Q: What does ML-HSE06 hybrid DFT give for PtYBa₂O₆ [Fm3̄m]?
A: The estimated Eg is 0.00 eV.